# Output of a DFT surrogate for materials that may not exist

Q: What does ML-r²SCAN give for the (110) surface of ErMo2Pd4 (I4/mmm)?
A: The adsorption energy of NH3 by r2SCAN is -1.20 eV.

Q: What does ML-r²SCAN give for ScNi₂RuB (201) (No. 123)?
A: The adsorption energy of H by r2SCAN is -1.01 eV.

Task: estimate the ML-RPBE result for the (121) surface of Ca3Pd4P4 (Immm).
Answer: adsorption energy of H by RPBE -0.14 eV

Q: What does ML-r²SCAN give for the (20-1) surface of MoB2 (C2/m)?
A: The adsorption energy of Cl by r2SCAN is -1.26 eV.

Task: estimate the ML model of the study of adsorption in HSE06 (starting from r2SCAN's structures) result for WSi₂ (001) (No. 139).
Answer: adsorption energy of O by HSE06 -0.39 eV

Q: What does ML-BEEF-vdW, on RPBE's structures give for NiFe₂O₄ (110) (No. 74)?
A: The adsorption energy of H by BEEF-vdW is -1.47 eV.

Q: What does an ML model of the study of adsorption in HSE06 (starting from r2SCAN+rVV10's structures) give for the (110) surface of Pd2CrGa (Fm-3m)?
A: The adsorption energy of CO by HSE06 is -1.30 eV.

Task: estimate the ML model of the study of adsorption in HSE06+D4 (starting from r2SCAN's structures) result for the (10-14) surface of Y2S3 (R-3c).
Answer: adsorption energy of H by HSE06+D4 1.14 eV

Q: What does an ML model of the study of adsorption in HSE06 (starting from r2SCAN's structures) give for BaCaMgSb₂ (100) (No. 36)?
A: The adsorption energy of S by HSE06 is -1.33 eV.

Q: What does ML-RPBE give for MgRu₂Sb₂ (001) (No. 139)?
A: The adsorption energy of HCOO by RPBE is -1.67 eV.

Task: estimate the ML-r²SCAN result for TiNiAl (112̄1) (No. 189).
Answer: adsorption energy of CO by r2SCAN -2.31 eV

Task: estimate the ML-RPBE result for Co₂TaGe (110) (No. 225).
Answer: adsorption energy of N by RPBE -1.69 eV

Q: What does ML-r²SCAN give for Sr₂ErMgNi₈ (0001) (No. 160)?
A: The adsorption energy of N by r2SCAN is -1.02 eV.

Q: What does ML-RPBE give for CoSiTe (001) (No. 61)?
A: The adsorption energy of S by RPBE is -0.40 eV.

Task: estimate the ML model of the study of adsorption in HSE06+D4 (starting from r2SCAN's structures) result for Ca₂HfO₄ (111) (No. 55).
Answer: adsorption energy of F by HSE06+D4 0.06 eV

Q: What does an ML model of the study of adsorption in HSE06 (starting from r2SCAN's structures) give for the (10-17) surface of Sr3Ga15Pd4Pt2 (R-3m)?
A: The adsorption energy of H by HSE06 is -0.29 eV.

Q: What does ML-BEEF-vdW, on RPBE's structures give for CuGa₂AsTe₂ (100) (No. 119)?
A: The adsorption energy of H by BEEF-vdW is 0.29 eV.

Q: What does an ML model of the study of adsorption in HSE06 (starting from r2SCAN's structures) give for the (101) surface of DyNi47Cu16 (I4/mmm)?
A: The adsorption energy of O by HSE06 is -0.31 eV.

Task: estimate the ML model of the study of adsorption in HSE06 (starting from r2SCAN's structures) result for the (100) surface of ScMn4Ga8 (I4/mmm).
Answer: adsorption energy of S by HSE06 -1.78 eV

Q: What does an ML model of the study of adsorption in HSE06+D4 (starting from r2SCAN's structures) give for Zr₃GeC₂ (101̄0) (No. 194)?
A: The adsorption energy of S by HSE06+D4 is -2.36 eV.

Q: What does an ML model of the study of adsorption in HSE06+D4 (starting from r2SCAN's structures) give for SrIrGa₂ (001) (No. 63)?
A: The adsorption energy of H2O by HSE06+D4 is -0.84 eV.

Task: estimate the ML-r²SCAN result for Mg₃PN (311) (No. 221).
Answer: adsorption energy of H2O by r2SCAN -1.07 eV

Q: What does an ML model of the study of adsorption in HSE06 (starting from r2SCAN's structures) give for Ni₃NbAl₂ (0001) (No. 164)?
A: The adsorption energy of Cl by HSE06 is -1.31 eV.

Task: estimate the ML model of the study of adsorption in HSE06 (starting from r2SCAN+rVV10's structures) result for YAl₉CuPd₃ (104) (No. 123).
Answer: adsorption energy of H by HSE06 -0.51 eV